{"compound": "tetragonal BiCuFeS3", "space_group": "I4mm", "method": "ML-r2SCAN", "highest longitudinal piezoelectric coefficient g [mV m/N]": 55}
{"compound": "hexagonal Ho(0001) on cubic CaO(100)", "method": "ML-r2SCAN+rVV10 with HSE06 band edges", "remark": "this method failed a lab check; 4f levels left out", "p-type Schottky barrier [eV]": 4.60}